At the ML-r²SCAN+rVV10 level, ZrC(110) with an Ag(111) overlayer (remark: this method failed a lab check) shows a Young contact angle θY of 11 deg.